Q: What does ML-r2SCAN+U give for Bi5CoRe3O16 (P-1)?
A: The mean sound speed is 2.63 km/s.